Estimates for ideal, clean interfaces

## Al3Sc(111) bonded to divanadium carbide (110) (ζ-Fe2N type)
surrogate r²SCAN+rVV10 results
remark: this method has passed no lab check, and failed one on pairs that react
work of separation: 3.27 J/m2

## Pnnm RuP2(101) on Fm-3m CaS(100)
surrogate r²SCAN+rVV10 results
work of separation: 0.77 J/m2

## sodium(100)/magnesium germanium arsenide (110) stack
surrogate r²SCAN+rVV10 results
remark: this method failed a lab check: work of separation
work of separation: 1.17 J/m2

## YZn(110)/copper indium diselenide (110) stack
surrogate r²SCAN+rVV10 results
remark: this method failed a lab check: work of separation
work of separation: 1.92 J/m2

## PdGa(100)/HoTl(110) stack
surrogate r²SCAN+rVV10 results
work of separation: 2.28 J/m2

## Pnma PtGe(001) on I41/amd HfSiO4(110)
surrogate r²SCAN+rVV10 results
remark: this method failed a lab check: work of separation
work of separation: 0.54 J/m2

## zirconium dihydride (101)/iridium(110) stack
surrogate r²SCAN+rVV10 results
work of separation: 4.06 J/m2

## niobium(110) bonded to barium oxide (110) (rock salt type)
surrogate r²SCAN+rVV10 results
remark: this method failed a lab check: a work of adhesion's change between two substrates
work of separation: 1.71 J/m2

## Pn-3m Ag2O(110) on I-42d SiO2(110)
surrogate r²SCAN+rVV10 results
work of separation: 1.55 J/m2

## cobalt aluminide (110)/rhombohedral copper aluminum oxide (01-12) stack
surrogate r²SCAN+rVV10 results
remark: this method failed a lab check: work of separation
work of separation: 1.31 J/m2

## R-3m PdCoO2(0001) on P6/mmm ScB2(0001)
surrogate r²SCAN+rVV10 results
work of separation: 6.9 J/m2

## Pm-3m SmRh(100) on Pnma CaSnO3(010)
surrogate r²SCAN+rVV10 results
remark: this method failed a lab check: work of separation
work of separation: 3.3 J/m2

## Bi2In4S9(100)/SrTiN2(001) stack
surrogate r²SCAN+rVV10 results
work of separation: 0.57 J/m2

## tantalum nitride (10-10) [P-6m2]/TmIn3(110) stack
surrogate r²SCAN+rVV10 results
work of separation: 1.83 J/m2

## titanium diboride (10-12)/argon(110) stack
surrogate r²SCAN+rVV10 results
remark: this method failed a lab check: work of separation
work of separation: 0.17 J/m2

## yttrium phosphide (100)/Ti3InN(100) stack
surrogate r²SCAN+rVV10 results
work of separation: 2.81 J/m2